Rough figures, taken from calculations and perturbed at random

When the nearest-neighbour configuration of Li at an interstitial site and the Y_Hf substitutional defect in monoclinic HfO2 is calculated with approximate HSE06, the binding energy in the neutral charge state is 5.33 eV.